{"formula": "KBe2(BO3)F2", "sg": "R32, no. 155", "xc": "ML-r2SCAN+rVV10", "shear modulus [GPa]": 39}